Surrogate-model predictions

## Ni5Ge3 (110) on an Y3Ge4 (001) substrate
estimated r2SCAN+rVV10 results
work of separation: 2.6 J/m2

## ScAl3 (100) on an Y2C3 (100) substrate
estimated r2SCAN+rVV10 results
work of separation: 2.2 J/m2

## BaAl2O4 (0001) on an InAs (100) substrate
estimated r2SCAN+rVV10 results
work of separation: 1.1 J/m2

## Ba2PdF6 (100) on a NaBr (100) substrate
estimated r2SCAN+rVV10 results
work of separation: 0.6 J/m2

## TaNi3 (010) on a Fe (100) substrate
estimated r2SCAN+rVV10 results
work of separation: 4.6 J/m2

## P-6m2 NbN(10-10) on I-42d AgInTe2(001)
estimated r2SCAN+rVV10 results
remark: this method failed a lab check: work of separation
work of separation: 0.5 J/m2

## NdOBr (001) on a TiNiSn (110) substrate
estimated r2SCAN+rVV10 results
work of separation: 0.5 J/m2

## Y3Ge4 (001) on a CuBr (110) substrate
estimated r2SCAN+rVV10 results
remark: this method failed a lab check: work of separation
work of separation: 1.3 J/m2

## F-43m YPtSb(110) on R3m Ga3PO7(11-20)
estimated r2SCAN+rVV10 results
work of separation: 2.3 J/m2

## TiSi2 (010) (Cmcm) on an InNbO4 (010) substrate
estimated r2SCAN+rVV10 results
remark: this method failed a lab check: work of separation
work of separation: 2.6 J/m2

## BaAgSb (0001) on a hexagonal BN (0001) substrate
estimated r2SCAN+rVV10 results
work of separation: 0.3 J/m2

## P-6m2 NbN(10-10) on Im-3m W(110)
estimated r2SCAN+rVV10 results
work of separation: 3.7 J/m2

## Fd-3m SrPd2(111) on P21/c MoO2(100)
estimated r2SCAN+rVV10 results
work of separation: 1.7 J/m2

## P6/mmm MgB2(10-11) on Pmn21 WTe2(001)
estimated r2SCAN+rVV10 results
work of separation: 0.5 J/m2

## P63mc CdSe(0001)A on Pnma BaBr2(001)
estimated r2SCAN+rVV10 results
work of separation: 0.3 J/m2

## Pm-3m ScPt3(111) on P63/mmc Nb4AlC3(0001)
estimated r2SCAN+rVV10 results
work of separation: 4.8 J/m2

## TiGa3 (101) on a Ru (10-11) substrate
estimated r2SCAN+rVV10 results
work of separation: 4.6 J/m2

## Fd-3m Bi2Ru2O7(111) on R-3m Sb2Te3(0001)
estimated r2SCAN+rVV10 results
remark: this method failed a lab check: work of separation
work of separation: 0.6 J/m2

## Ca (111) deposited on NiGe (011) (MnP type)
estimated r2SCAN+rVV10 results
remark: this method has passed no lab check, and failed one on pairs that react
work of separation: 2.4 J/m2

## InF3 (10-14) on a rhombohedral GeTe (11-20) substrate
estimated r2SCAN+rVV10 results
work of separation: 0.7 J/m2

## K2PdCl6 (111) on a CaF2 (111) substrate
estimated r2SCAN+rVV10 results
work of separation: 0.3 J/m2

## Tl2O (0001) on a tetragonal HfO2 (001) substrate
estimated r2SCAN+rVV10 results
work of separation: 0.4 J/m2

## C2/m Ni3Sn4(100) on Cmcm ZrSi(111)
estimated r2SCAN+rVV10 results
work of separation: 3 J/m2

## P42/mnm MoO2(001) on Cmcm TiSi2(010)
estimated r2SCAN+rVV10 results
work of separation: 3.7 J/m2

## SiO2 (001) (P4_12_12) on a RbI (110) substrate
estimated r2SCAN+rVV10 results
work of separation: 1 J/m2

## ThIr5 (10-10) on a TiW (111) [bcc (111)] substrate
estimated r2SCAN+rVV10 results
work of separation: 5.8 J/m2

## K (100) on an YSe (100) substrate
estimated r2SCAN+rVV10 results
work of separation: 0.3 J/m2

## NdZn (110) on a RuAl (110) substrate
estimated r2SCAN+rVV10 results
work of separation: 3.3 J/m2

## Fm-3m ThN(111) on Pm-3m TiIr3(110)
estimated r2SCAN+rVV10 results
work of separation: 4.9 J/m2

## Ir (111) deposited on BN (0001) (layered boron nitride structure)
estimated r2SCAN+rVV10 results
remark: this method failed its lab check
work of separation: 0.4 J/m2

## orthorhombic CsPbBr3 (010) on a SnF4 (001) substrate
estimated r2SCAN+rVV10 results
work of separation: 0.3 J/m2

## Cu (111) on an YPo (100) substrate
estimated r2SCAN+rVV10 results
work of separation: 1.6 J/m2